Estimates for ideal, clean interfaces

| Compound | Method | Remark | Work of separation [J/m²] |
|---|---|---|---|
| TmAu(100) on an Y$_{2}$BiO$_{2}$(103) substrate | ML-estimated r²SCAN+rVV10 | - | 1.94 |
| HoHg(110) on a Zr$_{2}$InN(0001) substrate | ML-estimated r²SCAN+rVV10 | - | 2.8 |
| LaZn$_{5}$(11$\bar{2}$1) on a Pt$_{2}$Ge$_{3}$(201) substrate | ML-estimated r²SCAN+rVV10 | - | 2.37 |
| Cu$_{3}$VSe$_{4}$(110) on a hexagonal GaN(11$\bar{2}$0) substrate | ML-estimated r²SCAN+rVV10 | - | 0.88 |
| Fm-3m LaH2(111) on P63/mmc Mo2GaC(0001) | ML-estimated r²SCAN+rVV10 | - | 2.61 |
| Fm-3m Pt(111) on P63/mmc Na3As(0001) | ML-estimated r²SCAN+rVV10 | this method failed a lab check: work of separation | 1.41 |
| I-42d CuAlS2(101) on I-42d CuGaS2(101) | ML-estimated r²SCAN+rVV10 | - | 1.77 |
| Ba$_{2}$ZnN$_{2}$(101) on a MgS(100) substrate | ML-estimated r²SCAN+rVV10 | - | 0.36 |
| SrTl(100) on a Sc$_{2}$Si$_{2}$O$_{7}$(010) substrate | ML-estimated r²SCAN+rVV10 | this method failed a lab check: work of separation | 1.23 |
| RbTmO$_{2}$(0001) on a NaLuS$_{2}$(0001) substrate | ML-estimated r²SCAN+rVV10 | - | 1.2 |
| SrAgP(10$\bar{1}$2) on a ZrS$_{2}$(0001) substrate | ML-estimated r²SCAN+rVV10 | - | 0.88 |
| C2/m Pt3Si(10-1) on R-3m Ba3V2O8(01-12) | ML-estimated r²SCAN+rVV10 | this method failed a lab check: work of separation | 1.27 |
| LaPd$_{3}$(100) on a TaAs(101) substrate | ML-estimated r²SCAN+rVV10 | - | 3.2 |
| BaO$_{2}$(110) on a CdCl$_{2}$(0001) substrate | ML-estimated r²SCAN+rVV10 | - | 0.32 |
| P63/mmc AuSn(0001) on P6/mmm NbB2(0001) | ML-estimated r²SCAN+rVV10 | - | 3.38 |
| TiAlN$_{2}$(001) [rock salt (100)] on a CaTi$_{2}$O$_{4}$(010) substrate | ML-estimated r²SCAN+rVV10 | - | 2.48 |
| Fm-3m GeTe(110) on Pm-3m Sr3BiN(110) | ML-estimated r²SCAN+rVV10 | - | 0.8 |
| NiAl(110)/B-terminated rhombohedral MoB2-structured MoB$_{2}$(0001) interface | ML-estimated r²SCAN+rVV10 | this method has passed no lab check, and failed one on pairs that react | 3.29 |
| Fd-3m LuIr2(111) on Fm-3m Yb(100) | ML-estimated r²SCAN+rVV10 | - | 3.07 |
| Pm-3m NbRh3(111) on Fm-3m Rh(110) | ML-estimated r²SCAN+rVV10 | - | 4.53 |
| P63/mmc Tc(0001) on P63/m LaBr3(11-20) | ML-estimated r²SCAN+rVV10 | this method failed a lab check: work of separation | 0.61 |
| PdF$_{4}$(100) on a PbF$_{2}$(111) substrate | ML-estimated r²SCAN+rVV10 | - | 1.44 |
| WP$_{2}$(021) on a 6H SiC(10$\bar{1}$0) substrate | ML-estimated r²SCAN+rVV10 | this method failed a lab check: work of separation | 3.02 |
| TiSb$_{2}$(110) on a MoB$_{2}$(10$\bar{1}$1) substrate | ML-estimated r²SCAN+rVV10 | - | 3.04 |
| Pt$_{3}$Si(11$\bar{1}$) on an AlO$_{2}$H(100) substrate | ML-estimated r²SCAN+rVV10 | this method failed a lab check: work of separation | 0.47 |
| Pm-3m LaMg(110) on P63/mmc K3Sb(10-10) | ML-estimated r²SCAN+rVV10 | this method failed a lab check: work of separation | 0.55 |
| LuS(100) on a bcc W(110) substrate | ML-estimated r²SCAN+rVV10 | - | 2.42 |
| Ni(111) on SrHfO3(001) (orthorhombic perovskite structure) | ML-estimated r²SCAN+rVV10 | this method failed a lab check: a work of adhesion's change between two substrates | 1.55 |
| Ta$_{5}$N$_{6}$(0001) on a tetragonal HfO$_{2}$(100) substrate | ML-estimated r²SCAN+rVV10 | this method failed a lab check: work of separation | 2.43 |
| MgGeAs$_{2}$(110) on a RbTmO$_{2}$(10$\bar{1}$1) substrate | ML-estimated r²SCAN+rVV10 | - | 0.74 |
| NdCd(111) on a hexagonal MoS$_{2}$(0001) substrate | ML-estimated r²SCAN+rVV10 | this method failed a lab check: work of separation | 1.53 |
| P6/mmm LaGa2(10-11) on P-6m2 MoP(0001) | ML-estimated r²SCAN+rVV10 | - | 3.38 |